ML estimates (not first-principles results)

Crystal  Symmetry  Case  Functional  Result
Sc₂Fe₂S₃  #12  (311̄) surface plane  ML-r²SCAN  r²SCAN adsorption energy of C 2.91 eV
Ti5TaC6  C2/m  (10-1) surface  ML-r²SCAN  r²SCAN adsorption energy of F -0.62 eV